Surrogate-model predictions

ML-estimated HSE06 run on HfO2 (Pca21), 1NN complex of an extra C atom between lattice sites with a single Si atom replacing Hf (remark: shallow levels aren't counted) finished: CBM-referenced depth of ε(-2/-3) = 0.56 eV